Approximate values from a learned model for materials that may not exist:

With ML-r²SCAN, we obtain for Co2MgMn3 (space group P6/mmm) a formation energy of 0.0 eV/atom.